Formula & Theory & Remark & Result \\
\hline
a-Si0.76Mg0.2Ta0.04O1.82 & ML-r²SCAN & a learned potential made the glass & predicted band gap including tail states 4.27 eV \\
a-Se0.37Te0.35Si0.16Ge0.12 & ML-HSE & a learned potential made the glass & predicted E_g excluding tail states 1.82 eV \\
a-Sb0.48As0.42Si0.1 & ML-HSE & a learned potential made the glass & predicted E_g excluding tail states 1.37 eV \\
amorphous Se64Al28Ti8 oxynitride with 26% N & ML-HSE & a learned potential made the glass & predicted band gap including tail states 3.23 eV \\